Q: What does ML-r²SCAN+rVV10 give for the (101) face of Ag4PdPt3Se9 (space group P4/mmm, no. 123)?
A: The work function is 5.28 eV.

Q: What does ML-r²SCAN give for CoFeScB metallic glass (atomic ratio Co:Fe:Sc:B = 54:22:4:20) (remark: a learned potential made the glass)?
A: The dens. is 7.69 g/cm³.

Q: What does ML-r²SCAN give for BNi2Sb (space group Cmmm, no. 65)?
A: The bulk elastic modulus is 135 GPa.

Task: estimate the ML-r²SCANh result for O8PbW2 (space group P213, no. 198) (remark: without LO-TO splitting).
Answer: highest Γ-point phonon frequency 1057 cm⁻¹

Task: estimate the ML-HSE06 result for the (001) face of AsNbO (space group P21/c, no. 14) (from the bulk band edges).
Answer: VBM depth below vacuum 5.88 eV

Task: estimate the ML-r²SCAN result for Ca2FePdH6 (space group P-3m1).
Answer: hole effective mass 5.0 mₑ

Task: estimate the ML-r²SCAN with HSE06's shift result for a-Al13.6Ti8.1Si8.1B7O63.2 (remark: a learned potential made the glass; this method failed a lab check).
Answer: predicted Tauc optical gap 4.47 eV

Task: estimate the ML-r²SCAN result for KScMg6S8 (space group R-3m).
Answer: average lattice thermal conductivity κ_L at 300 K without isotope scattering (Boltzmann transport equation, r2SCAN) 10.2 W/(m·K)

Q: What does ML-r²SCAN give for PdRhVZn (space group P4mm, no. 99)?
A: The intraband plasma frequency is 3.58 eV.

Q: What does an ML model of a learned potential give for a-Al21.4Sc10.3Si4.8Sr3.2O60.3?
A: The dens. is 3.22 g/cm³.

Q: What does ML-r²SCAN+rVV10 with HSE06 band edges give for Fm-3m TbAs(100) on Fm-3m Na2Te(111) (remark: this method failed a lab check; 4f levels left out)?
A: The Schottky barrier height for electrons is 1.28 eV.

Task: estimate the ML-HSE06 result for the Li(Sr) defect in B6O18Sr7Zr (space group R-3, no. 148) (remark: further charges may be stable).
Answer: charge-state transition level (0/-) referenced to the VBM 0.94 eV

Task: estimate the ML-r²SCAN+rVV10 result for ruthenium monosilicide (space group P4/nmm, no. 129).
Answer: predicted E_gap 0.00 eV

Task: estimate the ML-HSE06 result for CsKH2Cl4 (space group I422).
Answer: predicted E_gap 6.82 eV

Task: estimate the ML-r²SCAN with HSE06 band edges result for the Si(Sr) defect in FeO12P2SiSr2 (space group C2/c, no. 15) (optimal growth conditions for forming the defect) (remark: further charges may be stable).
Answer: formation energy (E_F = E_g/2) 3.65 eV

Q: What does ML-HSE06 with spin–orbit coupling give for the junction between Hg0.375Cd0.125Mg0.5Te and CdSe1−xTex (x = 0.625), pseudomorphic on CdTe(001) (remark: this method failed a lab check)?
A: The E_v(Hg0.375Cd0.125Mg0.5Te) - E_v(CdSe0.375Te0.625) is 0.00 eV.